| compound | symmetry | functional | result |
|---|---|---|---|
| tetragonal Hf5BC4 | #87 | ML-r²SCAN | vl 6.06 km/s |
| rhombohedral BaCu6Co12 | #166 | ML-r²SCAN | best-axis ρλ 13.2 ×10⁻¹⁶ Ω m² |